Output of a DFT surrogate for real and hypothetical materials

We ran ML-r2SCAN+rVV10 on a neutral Pu monovacancy in plutonium tetrachloride [I4_1/amd] (Pu-rich) and found that its defect formation energy is 11.8 eV.

We ran ML-HSE06 hybrid DFT on a neutral Se monovacancy in Ni2GeSe4 [Pnma] (Se-rich) and found that its defect formation energy is 1.7 eV.

We ran ML-r2SCAN meta-GGA on a neutral Sr monovacancy in Sr13In3Ag2P11 [Amm2] (Sr-rich) and found that its defect formation energy is 3.2 eV.

When a neutral O vacancy in Ca10Y4Ge7O30 [P21/c] (O-rich) is calculated with ML-r2SCAN meta-GGA, the defect formation energy is 3.7 eV.

When a neutral Pt monovacancy in La2PtGa5 [Cmcm] (Pt-rich) is calculated with ML-r2SCAN meta-GGA, the defect formation energy is 2.6 eV.

When a neutral S vacancy in Ba2Cu2ZrS5 [C2/m] (S-rich) is calculated with ML-r2SCAN meta-GGA, the defect formation energy is 3.1 eV.

When a neutral Ni monovacancy in Ni5Ge4Si [P2_1/c] (Ni-rich) is calculated with ML-r2SCAN meta-GGA, the defect formation energy is 1.4 eV.

We ran ML-r2SCAN meta-GGA on a neutral O monovacancy in MgIr2O4 [Fd-3m] (O-rich) and found that its defect formation energy is 3.2 eV.